Estimated by a model fitted to DFT

surrogate r2SCAN+rVV10 run on magnesium sulfide (100) grown on strontium titanate (100) finished: work of separation = 0.7 J/m2
surrogate r2SCAN+rVV10 run on lanthanum tristannide (110) grown on iridium oxide (100) finished: work of separation = 3 J/m2
surrogate r2SCAN+rVV10 run on ruthenium(0001) grown on hafnium(0001) finished: work of separation = 5.6 J/m2
surrogate r2SCAN+rVV10 run on I4/mmm TiAl3(001) on Pa-3 CuS2(100) finished: work of separation = 3.1 J/m2
surrogate r2SCAN+rVV10 run on arsenic pentoxide (110) grown on boron arsenide (110) finished: work of separation = 1 J/m2
surrogate r2SCAN+rVV10 run on indium monosulfide (010) grown on barium germanate (001) finished: work of separation = 0.7 J/m2
surrogate r2SCAN+rVV10 run on NdMg2(111) grown on Cu3Au(111) finished: work of separation = 2.4 J/m2
surrogate r2SCAN+rVV10 run on Co2FeAl(100) grown on tungsten disulfide (0001) (remark: this method failed a lab check: work of separation) finished: work of separation = 1.8 J/m2
surrogate r2SCAN+rVV10 run on divanadium carbide (010) grown on MgPd(111) finished: work of separation = 3.2 J/m2
surrogate r2SCAN+rVV10 run on lanthanum monosulfide (100) grown on LuIr2(110) finished: work of separation = 2.5 J/m2
surrogate r2SCAN+rVV10 run on Si3Ge(110) [diamond structure (100)] grown on magnesium germanide (111) finished: work of separation = 1.5 J/m2
surrogate r2SCAN+rVV10 run on TiRe(111) grown on PdCu3(111) finished: work of separation = 3.8 J/m2